Estimates, from a fitted model

# ML-estimated modulus of compression [GPa]
Sc₀.₅₆Ir₀.₄₄F₃.₄: 15.6
Ti0.99Al0.01O2: 210
CuI₅Sb (No. 15): 12.4
Cu₀.₉₄Sb₀.₀₆: 133
La₂O₈RbSc₃: 129
P-3 TlIn2(NbN)6: 184
As₂BaO₈Ti: 55
Ca2NiCu2Se2O2: 69
Sn₀.₁₅Hg₀.₈₅Cl: 23.1
PbSe0.1S0.9: 52
Cs₄I₁₅Pt₂Tm: 12.5
In2Te3O9: 46.5
CaF₆Hf: 44.6
LaO₁₂P₄Rb: 54
Ca₆O₈Zr: 108
Be₃Cr₂Ge₆O₁₈: 131